{"formula": "amorphous S95Mg5 oxynitride with 24% N", "xc": "an ML model of a learned potential", "density [g/cm³]": 3.03}
{"formula": "amorphous Al51Ta34Ge15 oxide", "xc": "an ML model of a learned potential", "density [g/cm³]": 4.83}
{"formula": "amorphous La47Al38Si15 oxide", "xc": "an ML model of a learned potential", "density [g/cm³]": 4.64}
{"formula": "melt-quenched amorphous yttrium aluminum silicon oxide (Al/(Y+Al+Si) = 0.44, Si/(Y+Al+Si) = 0.07)", "xc": "an ML model of a learned potential", "density [g/cm³]": 4.10}
{"formula": "melt-quenched amorphous TiSiON (23.8 at.% Ti, 11.7 at.% Si, 50.9 at.% O and 13.5 at.% N)", "xc": "an ML model of a learned potential", "density [g/cm³]": 3.69}
{"formula": "non-crystalline Si₀.₈₇Ti₀.₀₈Sc₀.₀₅O₁.₉₇", "xc": "an ML model of a learned potential", "density [g/cm³]": 2.24}
{"formula": "amorphous As78Sc22 oxynitride with 9% N", "xc": "an ML model of a learned potential", "density [g/cm³]": 3.79}
{"formula": "amorphous Si51Ti45Y4 oxynitride with 24% N", "xc": "an ML model of a learned potential", "density [g/cm³]": 3.33}
{"formula": "melt-quenched amorphous S-Sb-As-Ge (25 at.% Sb, 25 at.% As and 9 at.% Ge, balance S)", "xc": "an ML model of a learned potential", "density [g/cm³]": 4.08}
{"formula": "amorphous Tl80As20 oxide", "xc": "an ML model of a learned potential", "density [g/cm³]": 4.94}
{"formula": "amorphous Si44Mg40Sc16 oxide", "xc": "an ML model of a learned potential", "density [g/cm³]": 2.81}
{"formula": "amorphous As71Ta18Al11 oxynitride with 38% N", "xc": "an ML model of a learned potential", "density [g/cm³]": 4.89}
{"formula": "amorphous Ge32Sb68", "xc": "an ML model of a learned potential", "density [g/cm³]": 5.60}
{"formula": "melt-quenched amorphous Si-As-Sb-Ga (34 at.% As, 13 at.% Sb and 7 at.% Ga, balance Si)", "xc": "an ML model of a learned potential", "density [g/cm³]": 4.31}
{"formula": "amorphous Mg77Ti23 oxide", "xc": "an ML model of a learned potential", "density [g/cm³]": 3.44}
{"formula": "amorphous Sb69Ta25Al6 oxynitride with 34% N", "xc": "an ML model of a learned potential", "density [g/cm³]": 5.80}
{"formula": "amorphous Al47Y32Si21 oxide", "xc": "an ML model of a learned potential", "density [g/cm³]": 3.60}
{"formula": "melt-quenched amorphous silicon yttrium tantalum scandium oxide (Y/(Si+Y+Ta+Sc) = 0.32, Ta/(Si+Y+Ta+Sc) = 0.2, Sc/(Si+Y+Ta+Sc) = 0.07)", "xc": "an ML model of a learned potential", "density [g/cm³]": 4.57}
{"formula": "melt-quenched amorphous Ge-Se-Ga-As (24 at.% Se, 23 at.% Ga and 20 at.% As, balance Ge)", "xc": "an ML model of a learned potential", "density [g/cm³]": 4.82}
{"formula": "amorphous Sr66Se34 oxynitride with 12% N", "xc": "an ML model of a learned potential", "density [g/cm³]": 4.23}
{"formula": "amorphous As9Te86S5", "xc": "an ML model of a learned potential", "density [g/cm³]": 5.65}
{"formula": "melt-quenched amorphous Al-La-Y-O (cation ratio Al:La:Y = 68:27:5)", "xc": "an ML model of a learned potential", "density [g/cm³]": 4.16}
{"formula": "melt-quenched amorphous lanthanum aluminum silicon oxide (Al/(La+Al+Si) = 0.33, Si/(La+Al+Si) = 0.1)", "xc": "an ML model of a learned potential", "density [g/cm³]": 4.98}
{"formula": "amorphous Al60Se33Ti7 oxide", "xc": "an ML model of a learned potential", "density [g/cm³]": 3.33}